Estimates, from a fitted model

For each compound: ML-estimated thermal conductivity [W/(cm K)]; ML-estimated bulk modulus [GPa]; ML-estimated highest zone-centre phonon frequency [cm-1]
Zr0.9Ti0.1CoSb = 0.119 134 270
Ho(InS2)3 = 0.0120 72 340
Cs2SF6 = 0.0072 13.1 660
Mg(InTe2)2 = 0.0136 26.2 240
Ba0.4Ca0.6F2 = 0.0319 67 360
BaPt4O6 = 0.063 189 660
VO1.6S0.4 = 0.0301 93 750
Fe2CuSn = 0.210 124 240